Calculated results with some random noise added

A nearest-neighbor pair of an extra, interstitial hydrogen atom and nitrogen substituting for arsenic in zinc-blende GaAs was studied in approximate HSE06, where its charge-conserving binding energy for N_As(0) + H_i(+1) + e⁻ → N_As–H_i(0) equals 2 eV.

A nearest-neighbor pair of Sc substituting for Zr and F replacing an O atom in monoclinic ZrO2 was studied in approximate HSE06, where its binding energy, neutral complex from neutral partners equals 4.61 eV.

Within approximate HSE06, the first-neighbour pair formed by one N atom in place of a host O atom and the Y-on-Zr substitution in zircon-type ZrSiO4 (remark: N_O–Y_Zr(+4) may not be converged; the host may rearrange around N_O–Y_Zr(+4); N_O(+5) can rearrange into a lower defect; N_O(+5) may not be converged; the host may rearrange around N_O(+5)) is found to have a binding energy for N_O(+5) + Y_Zr(-1) → N_O–Y_Zr(+4) of 2.31 eV.

Within approximate HSE06, substitutional La on the Hf sublattice paired with a Sn atom occupying a Hf site in monoclinic HfO2 (remark: the host may rearrange around La_Hf–Sn_Hf(+1); the host may rearrange around La_Hf(+1)) is found to have a binding energy of the complex formed via La_Hf(+1) + Sn_Hf(0) → La_Hf–Sn_Hf(+1) of 0.41 eV.

Within approximate HSE06, Si in place of one Y atom paired with an O atom at an interstitial site in cubic Y2O3 (remark: the host may rearrange around Si_Y–O_i(+3)) is found to have a defect-pair binding energy for Si_Y(+2) + O_i(+1) → Si_Y–O_i(+3) of 0.52 eV.

An extra F atom between lattice sites adjacent to a vacancy on the Si sublattice in 4H-SiC (P63mc) was studied in approximate HSE06 (remark: v_Si–F_i can rearrange into a lower defect; v_Si can rearrange into a lower defect), where its Fermi-level-dependent binding energy at mid-gap equals 3.52 eV.

A nearest-neighbor pair of Hf replacing a Si atom and a C_O substitution in α-quartz SiO2 was studied in approximate HSE06 (remark: C_O–Hf_Si(+2) may not be converged; the host may rearrange around C_O–Hf_Si(+2)), where its fixed-charge binding energy for C_O(+2) + Hf_Si(0) → C_O–Hf_Si(+2) equals 0.79 eV.

Within approximate HSE06, C on O's site next to Y on Hf's site in HfZrO4 (Pc) (an ordered alloy) is found to have a pair binding energy (C_O(+2) + Y_Hf(-1) → C_O–Y_Hf(+1)) of 0.31 eV.

The Zn_Cu-Zn_Cu complex in cuprite (Cu2O) was studied in approximate HSE06, where its binding energy of the pair in charge state +1 equals 0.74 eV.

Within approximate HSE06, the 1NN complex of B at a site normally held by Ga with a single Ga interstitial in wurtzite GaN (P63mc) (remark: the host may rearrange around B_Ga–Ga_i(-1)) is found to have an energy lowering upon pairing, B_Ga(0) + Ga_i(+1) + 2 e⁻ → B_Ga–Ga_i(-1) of 3.69 eV.

The Ga_Ge-Sb_Ge complex in rutile GeO2 was studied in approximate HSE06, where its energy lowering upon pairing, Ga_Ge(-1) + Sb_Ge(+1) → Ga_Ge–Sb_Ge(0) equals 0.12 eV.

Within approximate HSE06, the aluminum vacancy beside a sulfur atom occupying a nitrogen site in wurtzite AlN (P63mc) (remark: S_N–v_Al can rearrange into a lower defect; v_Al can rearrange into a lower defect) is found to have a binding energy with pair and constituents neutral of 5.57 eV.

Within approximate HSE06, the nearest-neighbour configuration of the Zn_Si substitutional defect and one As atom in place of a host Si atom in silicon is found to have a reaction energy gain for As_Si(+1) + Zn_Si(0) → As_Si–Zn_Si(+1) of 0.6 eV.

The Sn-on-Zn substitution and substitutional Cl on the O site side by side in wurtzite ZnO was studied in approximate HSE06, where its binding energy (positive if they attract) (Fermi level at the conduction band's bottom) equals -0.48 eV.

Within approximate HSE06, the first-neighbour pair formed by a vacancy on the O sublattice and the Li_Ga substitutional defect in beta-Ga2O3 is found to have an energy lowering upon pairing, Li_Ga(-1) + v_O(+2) → Li_Ga–v_O(+1) of 1.86 eV.

Within approximate HSE06, a Si atom occupying an Al site paired with a V_O vacancy in α-Al2O3 (R-3c) (remark: Si_Al–v_O can rearrange into a lower defect) is found to have a binding energy (positive if they attract) (Si_Al(+1) + v_O(0) → Si_Al–v_O(+1)) of 0.39 eV.

Within approximate HSE06, P on Si's site next to Ti on Hf's site in zircon-type HfSiO4 is found to have a pair binding energy at total charge -2 of -0.09 eV.

Within approximate HSE06, the nearest-neighbour pair of the V_Al defect and the H interstitial in zinc-blende AlAs (F-43m) (remark: v_Al–H_i can rearrange into a lower defect; v_Al can rearrange into a lower defect) is found to have a complex binding energy for total charge -2 of 2.3 eV.

Within approximate HSE06, the 1NN complex of Nb on the Ti sublattice with a single Mg atom replacing Ti in anatase TiO2 (remark: the host may rearrange around Mg_Ti–Nb_Ti(+1)) is found to have a defect-pair binding energy for Mg_Ti(0) + Nb_Ti(+1) → Mg_Ti–Nb_Ti(+1) of 0.07 eV.

Within approximate HSE06, one W atom in place of a host In atom immediately neighbouring Li substituting for Zn in crystalline InGaZnO4, with Ga and Zn ordered in rows (remark: W_In(+3) may not be converged) is found to have an energy gain upon Li_Zn(-1) + W_In(+3) → Li_Zn–W_In(+2) of 0.79 eV.

The S_N substitutional defect directly beside the C-on-N substitution in cubic BN was studied in approximate HSE06, where its neutral complex dissociation energy equals 5.84 eV.

Within approximate HSE06, oxygen at a phosphorus site beside substitutional beryllium on the indium sublattice in zinc-blende InP (F-43m) is found to have a complex binding energy, Be_In(-1) + O_P(+1) → Be_In–O_P(0) of 0.55 eV.

Within approximate HSE06, a complex of an empty Ge lattice site and one O atom in an interstitial position at nearest-neighbour separation in diamond-cubic Ge is found to have a E_B (neutral) of 1.31 eV.

Within approximate HSE06, the first-neighbour pair formed by O at a site normally held by N and one B atom in place of a host Si atom in orthorhombic Si2N2O (remark: some electrons of O_N(-3) may be the host's own) is found to have a Fermi-level-dependent binding energy at the conduction band's bottom of -1.36 eV.